Estimates, from a fitted model

# ML-estimated static permittivity; ML-estimated thermal conductivity [W/m·K]; ML-estimated α_L [10⁻⁶/K]; ML-estimated formation enthalpy [eV/atom]
C2 Ag2Te3S3O16 14.2 1.1 17 -1.17
FeO6PZr 14.0 5.0 4.4 -2.74
SrVNO2 18.4 3.1 12 -2.32
P1 EuGe2I2O2 12.1 1.2 18 -1.56
AgCAs 8.1 4.9 14 0.67
CaGaPSe 13.1 4.5 11 -1.23
Rb6Mo10O33 9.4 2.0 29 -2.08
EuBSe3 12.1 1.8 14 -1.09